crystal & symmetry & theory & shear modulus [GPa] \\
\hline
LiGe3P3 & Pmc21, no. 26 & ML-r2SCAN & 22.0 \\
Ru3ThGe & Pm-3m, no. 221 & ML-r2SCAN & 84 \\
La3TeS2 & P-3m1, no. 164 & ML-PBEsol & 35.3 \\
ZnRh2Mo & P4/mmm, no. 123 & ML-r2SCAN & 114 \\